Within ML-r2SCAN+rVV10, ordered CsI$_{0.5}$Cl$_{0.5}$ (R-3m) is found to have a hole effective mass m$_{h}$* of 4.2 m_0.
Cs$_{2}$RbAs$_{2}$Cl$_{9}$ (P-3m1) was studied in ML-r2SCAN+rVV10, where its hole effective mass m$_{h}$* equals 1.14 m_0.